## IrSi(011) deposited on rhombohedral CuAlO2(01-12)
ML-r2SCAN+rVV10 with HSE06 band edges results
remark: this method failed a lab check
φBn: 1.5 eV

## GaAs1−xSbx (x = 0.9375)–GaAs1−xSbx (x = 0.625) heterointerface on a (001) GaSb substrate
ML-HSE06 + SOC results
remark: this method failed a lab check
conduction band lineup (GaAs0.375Sb0.625 measured from GaAs0.0625Sb0.9375): -0.3 eV